Estimates, from a fitted model

# ML-estimated polycrystalline bulk modulus [GPa]; ML-estimated ΔH_f [eV atom⁻¹]; ML-estimated total thermal conductivity [W/(m K)]; ML-estimated Young's modulus E [GPa]; ML-estimated highest phonon frequency [cm⁻¹]
Mn3Sc9O2: 90 -1.00 2.74 119 407
KDyH2N2SO9: 32 -1.49 1.20 37.0 2473
TiGe₄O₁₀: 200 -2.19 6.6 280 899
Ti₀.₉₅Ni₀.₀₅B₁.₉₇: 250 -1.06 83 556 894
TeS: 17 0.00 1.91 32.5 316
Ni2SiTe4: 49 -0.26 9.0 58 374
Rh2Co3Sn3S12: 73 -0.55 2.42 98 375
Mg2CuTeO6: 130 -1.96 4.82 185 757
MnGeAu: 90 -0.14 10.2 77 220
ZrSm₂O₅: 140 -3.82 2.60 184 713
CeFe₂H₇: 76 -0.31 3.95 134 1825
YbTa₃S₆: 100 -1.47 3.39 129 407
LiSb₀.₀₁Ru₀.₉₉F₆: 22 -2.25 2.14 39.5 675
Mg0.57Fe0.43O: 160 -2.40 8.2 212 526
GePbO₄: 190 -1.39 12.1 196 775
Hf₀.₉₂S₀.₉₅Se₀.₀₅: 140 -1.64 13.0 188 336
B₄Rh [Pnnm, No. 58]: 240 -0.19 29.6 365 1003
Eu₂Si₂O₇ [Fd-3m, No. 227]: 210 -3.35 6.2 273 829
NiGeO3: 200 -1.72 9.7 249 744
CoVTeO₆: 80 -1.64 2.84 112 923
Co₃As₂H₂O₉: 74 -1.40 3.23 87 2052
Co₄O: 170 -0.34 17.6 166 436
Mo2Ta: 260 -0.10 71 247 304
Zr₀.₉₇Ta₀.₀₃Mo₂: 200 -0.06 49.5 182 331
Cs₃Bi₂F₉: 22 -2.67 0.57 30.0 463
SrReF9: 25 -2.70 0.99 35.9 815
CeNO4: 75 -1.88 2.70 72 1344
TlBiO₂: 28 -1.04 1.86 39.4 498
Zn₂W₃N: 250 -0.09 12.4 279 592
ZnPbO3: 150 -1.27 4.03 118 586
CaCoGe₃ [I4mm, No. 107]: 80 -0.42 18.8 98 283
ZnTe₂: 47 -0.34 1.52 58 192